Estimated by a model fitted to DFT

{"compound": "NdPt2(110)/TbMg(110) stack", "method": "surrogate r2SCAN+rVV10", "ideal work of separation [J m-2]": 2.9}
{"compound": "Pnma SrZrO3(001) on Pnma YScO3(001)", "method": "surrogate r2SCAN+rVV10", "ideal work of separation [J m-2]": 3.3}
{"compound": "I4/mmm NbGa3(101) on Pm-3m ZrIr3(111)", "method": "surrogate r2SCAN+rVV10", "ideal work of separation [J m-2]": 4.2}
{"compound": "LaRu2(100)/NdMg2(100) stack", "method": "surrogate r2SCAN+rVV10", "ideal work of separation [J m-2]": 2.9}